Estimates for ideal, clean interfaces

Task: estimate the surrogate r2SCAN+rVV10 result for VN (100) (Fm-3m) covered by PdGe (011) (Pnma).
Answer: ideal work of separation (W_sep) 1.41 J m-2

Task: estimate the surrogate r2SCAN+rVV10 result for NaO (10-10) (P-62m) covered by Ta2Se3 (10-1) (P21/m) (remark: this method failed a lab check: work of separation).
Answer: ideal work of separation (W_sep) 0.78 J m-2

Task: estimate the surrogate r2SCAN+rVV10 result for I4/mmm NbGa3(101) on Im-3m K(110).
Answer: ideal work of separation (W_sep) 1.1 J m-2

Q: What does surrogate r2SCAN+rVV10 give for Pm-3m Ti3InN(100) on P63/mmc Tb(10-10)?
A: The ideal work of separation (W_sep) is 2.58 J m-2.

Q: What does surrogate r2SCAN+rVV10 give for the La (001)–IrSi (011) interface (remark: this method has passed no lab check, and failed one on pairs that react)?
A: The separation work is 3.36 J m-2.

Task: estimate the surrogate r2SCAN+rVV10 result for K2Te (111) (Fm-3m) covered by ZrS2 (0001) (P-3m1).
Answer: ideal work of separation (W_sep) 0.26 J m-2

Q: What does surrogate r2SCAN+rVV10 give for CsHgF3 (110) (Pm-3m) covered by TaSi2 (10-10) (P6422) (remark: this method failed a lab check: work of separation)?
A: The ideal work of separation (W_sep) is 3.11 J m-2.

Task: estimate the surrogate r2SCAN+rVV10 result for the RuAl (110)–CaWO4 (001) interface (remark: this method failed a lab check: a work of adhesion's change between two substrates).
Answer: separation work 0.87 J m-2

Q: What does surrogate r2SCAN+rVV10 give for the Ru (0001)–N-terminated Ta2N (0001) interface (remark: this method has passed no lab check, and failed one on pairs that react)?
A: The separation work is 2.92 J m-2.

Q: What does surrogate r2SCAN+rVV10 give for W (100) (Im-3m) covered by NiSi2 (110) (Fm-3m)?
A: The ideal work of separation (W_sep) is 4.47 J m-2.

Task: estimate the surrogate r2SCAN+rVV10 result for Fd-3m ScNi2(111) on P63/mmc Hf(0001).
Answer: ideal work of separation (W_sep) 4.6 J m-2

Q: What does surrogate r2SCAN+rVV10 give for Ca4P2O (110) (I4/mmm) covered by TiSi (001) (Pnma) (remark: this method failed a lab check: work of separation)?
A: The ideal work of separation (W_sep) is 1.05 J m-2.

Task: estimate the surrogate r2SCAN+rVV10 result for AlSb (111)A (F-43m) covered by Na3P (0001) (P63/mmc).
Answer: ideal work of separation (W_sep) 1.02 J m-2

Q: What does surrogate r2SCAN+rVV10 give for Fm-3m Cu(111) on Pm-3m LaAlO3(110) (remark: this method failed a lab check: work of separation)?
A: The ideal work of separation (W_sep) is 1.12 J m-2.

Q: What does surrogate r2SCAN+rVV10 give for P63/mmc ScTe(10-11) on I4/m Ti5Se4(110)?
A: The ideal work of separation (W_sep) is 0.92 J m-2.

Task: estimate the surrogate r2SCAN+rVV10 result for HoN (100) (Fm-3m) covered by Ru7B3 (10-10) (P63mc) (remark: this method failed a lab check: work of separation).
Answer: ideal work of separation (W_sep) 3 J m-2

Q: What does surrogate r2SCAN+rVV10 give for SrTl (100) (Pm-3m) covered by NiSi (011) (Pnma)?
A: The ideal work of separation (W_sep) is 2.16 J m-2.

Q: What does surrogate r2SCAN+rVV10 give for PrMg2 (100) (Fd-3m) covered by Zr (10-10) (P63/mmc)?
A: The ideal work of separation (W_sep) is 2.35 J m-2.

Task: estimate the surrogate r2SCAN+rVV10 result for Ba2MgWO6 (100) (Fm-3m) covered by Co2FeAl (100) (Fm-3m) (remark: this method failed a lab check: work of separation).
Answer: ideal work of separation (W_sep) 3.26 J m-2

Q: What does surrogate r2SCAN+rVV10 give for R-3m CsICl2(10-11) on R-3m Ca2PI(10-14)?
A: The ideal work of separation (W_sep) is 1.16 J m-2.

Q: What does surrogate r2SCAN+rVV10 give for CdS (110) (F-43m) covered by Re (0001) (P63/mmc) (remark: this method failed a lab check: work of separation)?
A: The ideal work of separation (W_sep) is 2.03 J m-2.

Task: estimate the surrogate r2SCAN+rVV10 result for P4/mmm CoPt(001) on Fm-3m ScSe(100).
Answer: ideal work of separation (W_sep) 2.64 J m-2

Task: estimate the surrogate r2SCAN+rVV10 result for RuS2 (100) (Pa-3) covered by SrHg (100) (Pm-3m) (remark: this method failed a lab check: work of separation).
Answer: ideal work of separation (W_sep) 1.84 J m-2

Task: estimate the surrogate r2SCAN+rVV10 result for Pnma CaTiO3(010) on P42/nmc HfO2(100).
Answer: ideal work of separation (W_sep) 1.9 J m-2

Q: What does surrogate r2SCAN+rVV10 give for P63/mcm Zr5Al3C(10-10) on Pm-3m RbGeI3(110) (remark: this method failed a lab check: work of separation)?
A: The ideal work of separation (W_sep) is 1.23 J m-2.

Task: estimate the surrogate r2SCAN+rVV10 result for Au (111) (Fm-3m) covered by YbSi2 (10-11) (P6/mmm).
Answer: ideal work of separation (W_sep) 2.11 J m-2

Task: estimate the surrogate r2SCAN+rVV10 result for Pt2B (0001) (P63/mmc) covered by NiGe (011) (Pnma).
Answer: ideal work of separation (W_sep) 2.94 J m-2

Q: What does surrogate r2SCAN+rVV10 give for the Ca (001)–YAlO3 (010) interface (remark: this method failed a lab check: a work of adhesion's change between two substrates)?
A: The separation work is 2.68 J m-2.

Q: What does surrogate r2SCAN+rVV10 give for Nb3Sn (100) (Pm-3n) covered by YGe (001) (Cmcm)?
A: The ideal work of separation (W_sep) is 2.85 J m-2.

Task: estimate the surrogate r2SCAN+rVV10 result for InI (010) (Cmcm) covered by V (110) (Im-3m) (remark: this method failed a lab check: work of separation).
Answer: ideal work of separation (W_sep) 1.38 J m-2

Task: estimate the surrogate r2SCAN+rVV10 result for CdS (10-10) (P63mc) covered by WC (10-11) (P-6m2) (remark: this method failed a lab check: work of separation).
Answer: ideal work of separation (W_sep) 1.69 J m-2

Task: estimate the surrogate r2SCAN+rVV10 result for In4Se3 (010) (Pnnm) covered by Ni (111) (Fm-3m) (remark: this method failed a lab check: work of separation).
Answer: ideal work of separation (W_sep) 1.02 J m-2